{"compound": "kravtsovite (PdAg2S)", "system": "neutral sulfur-site vacancy, S-rich growth conditions", "method": "ML-r²SCAN+rVV10", "formation energy [eV]": 2.05}
{"compound": "bismuth(III) telluride", "space_group": "Ia-3d", "method": "ML-r²SCANh", "static dielectric constant": 84}
{"compound": "β-AlGaO3/β-Al0.5In0.25Ga1.25O3 on β-Al0.25Ga1.75O3(−201)", "method": "an ML model of a dielectric-dependent hybrid+SOC", "remark": "this method failed a lab check", "hole barrier from the first layer into the second [eV]": -0.35}
{"compound": "Zr5Si3/In2AsP(001)", "method": "ML-DFT-r2SCAN", "interface energy [J/m²]": -0.27}
{"compound": "CaAlMnO4F", "space_group": "P-1", "method": "ML-DFT-r2SCAN", "hole mass [m_e]": 5.3}
{"compound": "Te0.67Sb0.24Sc0.05Se0.04 glass", "method": "ML-r²SCAN+rVV10", "remark": "a learned potential made the glass", "Young's modulus [GPa]": 21.6}
{"compound": "tetragonal AlInAs2(112) [zincblende (110)]/orthorhombic AlInN2(010) [wurtzite (10-10)] interface, fit 3", "method": "ML-r²SCAN+rVV10 with HSE06 band edges", "valence offset (film less substrate) [eV]": 1.35}
{"compound": "monolayer PbI2 on Zn(10-10)", "method": "ML-r²SCAN+rVV10 with HSE06 band edges", "remark": "this method failed a lab check", "electron barrier [eV]": 0.01}
{"compound": "radium lanthanum niobium oxide Ra2LaNbO6", "space_group": "I4/mmm", "method": "ML-DFT-r2SCAN", "mean electron effective mass [m_e]": 0.76}
{"compound": "Ge0.94Y0.06Ox glass", "method": "an ML model of a learned potential", "density [g/cm³]": 3.28}
{"compound": "hafnium niobium boride HfNbB4", "space_group": "Immm", "method": "ML-r²SCAN+rVV10", "estimated band gap [eV]": 0.00}
{"compound": "BeSCl(013) surface", "space_group": "Pmmn", "method": "ML-r²SCAN+rVV10", "surface energy [J/m2]": 0.19}